C3 Fe2 Ge2 Hf2 Pd3 (011) (Amm2); ML-RPBE; ΔE_H (RPBE): -0.39 eV
Re2Zn (I4/mmm), (001) surface; an ML model of the study of adsorption in HSE06+D4 (starting from r2SCAN's structures); adsorption energy ΔE_H calculated with HSE06+D4: -0.60 eV
Mg2 Pt23 Ti3 (117) (P4mm); ML-r²SCAN; adsorption energy E_ads of O at the r2SCAN level: -0.54 eV
Au2 Hf1 Pd2 Si2 Zr1 (001) (Pmmm); an ML model of the study of adsorption in HSE06+D4 (starting from r2SCAN's structures); adsorption energy ΔE_H calculated with HSE06+D4: -0.35 eV
Co6 Ge5 Ir1 (0001) (R-3m); ML-r²SCAN; NH3 adsorption energy (r2SCAN): -0.97 eV
Al1 Sc3 (110) (P4/mmm); ML-RPBE; adsorption energy of OH calculated with the RPBE functional: -2.34 eV
Fe1 O4 Sc2 (100) (Fd-3m); an ML model of the study of adsorption in HSE06+D4 (starting from r2SCAN+rVV10's structures); adsorption energy ΔE_S calculated with HSE06+D4: -0.85 eV
Ta3 Te4 (10-11) (R-3); ML-RPBE; adsorption energy of CH3 calculated with the RPBE functional: 0.57 eV
Fe3 Ge1 Sb2 (10-12) (P-3m1); ML-r²SCAN; COOH adsorption energy (r2SCAN): -0.95 eV
PtTlBi (F-43m), (110) surface; ML-r²SCAN; CO adsorption energy (r2SCAN): -1.14 eV
K2 Nb4 O11 (001) (P1); ML-RPBE; ΔE_H (RPBE): 0.21 eV
ordered Sr0.2Ca0.8O (100) (C2/m); an ML model of the study of adsorption in HSE06 (starting from r2SCAN's structures); ΔE_H* (HSE06): 1.08 eV
Ni2 Se3 (0001) (R-3m); ML-RPBE; adsorption energy of OH calculated with the RPBE functional: 1.50 eV
Ni7 Ru1 Si8 (-111) (P-1); ML-r²SCAN; H2O adsorption energy (r2SCAN): -0.65 eV
Ta2Zn (I4/mcm), (211) surface; ML-r²SCAN; H2O adsorption energy (r2SCAN): -1.07 eV
Nb1 Ti2 (01-11) (P-3m1); ML-RPBE; adsorption energy of CO calculated with the RPBE functional: -2.73 eV